Approximate values from a learned model for real and hypothetical materials

Formula; Symmetry; Theory; Electron effective mass [m_e]
Ba3CaMn3TiO12; #28; ML-r²SCAN+U; 0.69
Cs2NaBF6; #225; ML-r²SCAN+rVV10; 0.52
Na3AgSn8P12O48; P-1; ML-r2SCAN; 0.61
Co3P4O6F6; Cm; ML-r2SCAN; 23.0
KAcHfO4; #129; ML-r2SCAN; 0.58
Bi4MnTe7; #164; ML-r²SCAN+rVV10; 0.29
Zn2NiWO6; #194; ML-r²SCAN+U; 1.43
ordered AgAlSe0.5Te1.5; #5; ML-r2SCAN; 0.155
Na2TlInI6; #196; ML-r²SCAN+rVV10; 0.88
Sr2AuPbCl8; Imm2; ML-r²SCAN+rVV10; 7.5
Na2Si2O5; Pbcn; ML-r2SCAN; 0.49
Ag2InAlTe4; P1; ML-r2SCAN; 0.128
ordered K0.75Li0.25FeSiO4; #186; ML-r2SCAN; 20.0
Cs2SnTeS2; #12; ML-r²SCAN+rVV10; 0.80
K2Th3TlCuSn2Se9; #8; ML-r²SCAN+rVV10; 0.87
KAlTiO4; #159; ML-r2SCAN; 3.9
BaPdP2O7; #62; ML-r2SCAN; 6.9
Fr3F4; #122; ML-r2SCAN; 9.4
Pm2H3Br3; #82; ML-r²SCAN+rVV10; 1.29
AlAuSeS; P4/mmm; ML-r2SCAN; 0.30
CaTiN2; #61; ML-r2SCAN; 0.99
K18Br3N9Cl4F2; #4; ML-r²SCAN+rVV10; 1.40
CuInF5; #15; ML-r2SCAN; 12.4
Ba2ZnS5; #139; ML-r2SCAN; 0.50